ScInTe3 (space group Pnma) | ML-r²SCAN | estimated band gap 1.1 eV
Hf2ZrAl6Re7Ir (space group Pmm2) | ML-r²SCAN | estimated band gap 0.0 eV
Sr2GaRuTe6 (space group P-4m2) | ML-r²SCAN | estimated band gap 0.0 eV
ordered Ca2PtHf0.5Ti0.5O6 (space group R3m) | ML-r2SCAN+rVV10 | estimated band gap 1.8 eV